Surrogate-model predictions

At the ML-r²SCAN+rVV10 level, an YH2(111) [Fm-3m]/ZnV2O6(201) [C2/m] junction (remark: this method failed a lab check: work of separation) shows a work of separation of 2.8 J/m². According to ML-r²SCAN+rVV10, Fm-3m Ag(110) on Cmce Ga(111) has a work of separation of 1.8 J/m². At the ML-r²SCAN+rVV10 level, P4/mbm Ta3B2(100) on Fm-3m Fe3Si(100) shows a work of separation of 5.8 J/m². At the ML-r²SCAN+rVV10 level, a TiSe2(0001) [P-3m1]/LaBr3(10-10) [P63/m] junction (remark: this method failed a lab check: work of separation) shows a work of separation of 0.2 J/m².